Surrogate-model predictions

crystal & theory & remark & result \\
\hline
Pm-3m Pd3Sn(111) on Pm-3m MgPd(111) & surrogate r2SCAN+rVV10 & - & work of interfacial separation 2.68 J m⁻² \\
film of GaGeTe (0001) on Cs2O (0001) & surrogate r2SCAN+rVV10 & - & work of interfacial separation 0.31 J m⁻² \\
film of Ag2BaSnS4 (001) on Ba2OTe (001) & surrogate r2SCAN+rVV10 & - & work of interfacial separation 0.45 J m⁻² \\
film of LuRh2 (100) on GdScO3 (100) & surrogate r2SCAN+rVV10 & this method failed a lab check: work of separation & work of interfacial separation 2.22 J m⁻² \\
film of YCo5 (10-10) on KI (100) & surrogate r2SCAN+rVV10 & this method failed a lab check: work of separation & work of interfacial separation 0.7 J m⁻² \\
film of YPt3 (100) on tetragonal GeO2 (100) & surrogate r2SCAN+rVV10 & this method failed a lab check: work of separation & work of interfacial separation 1.63 J m⁻² \\
film of NiB (010) on α-W (110) & surrogate r2SCAN+rVV10 & - & work of interfacial separation 4.5 J m⁻² \\
Fd-3m CoCr2O4(110) on Pnma PrScO3(100) & surrogate r2SCAN+rVV10 & - & work of interfacial separation 2.99 J m⁻² \\
film of Au (100) on AlTaO4 (010) & surrogate r2SCAN+rVV10 & this method failed a lab check: work of separation & work of interfacial separation 0.76 J m⁻² \\
film of LuIr2 (100) on Si (110) & surrogate r2SCAN+rVV10 & this method failed a lab check: work of separation & work of interfacial separation 3.77 J m⁻² \\
film of Co2FeAl (110) on ThNiSn (110) & surrogate r2SCAN+rVV10 & this method failed a lab check: work of separation & work of interfacial separation 3 J m⁻² \\
film of CoPt (100) on BiCuS2 (001) & surrogate r2SCAN+rVV10 & this method failed a lab check: work of separation & work of interfacial separation 2.05 J m⁻² \\
Ni (001)–Li3PO4 (010) (lithiophosphate structure) interface & surrogate r2SCAN+rVV10 & this method failed a lab check: a work of adhesion's change between two substrates & work of separation (WoS) 0.91 J m⁻² \\
Pm-3m YAg(111) on Pnma PtSi(011) & surrogate r2SCAN+rVV10 & - & work of interfacial separation 3.01 J m⁻² \\
film of TiSi2 (010) [Cmcm] on wurtzite CuI (11-20) & surrogate r2SCAN+rVV10 & this method failed a lab check: work of separation & work of interfacial separation 1.19 J m⁻² \\
film of tetragonal HfO2 (001) on Sr3GeO (010) & surrogate r2SCAN+rVV10 & - & work of interfacial separation 1.48 J m⁻² \\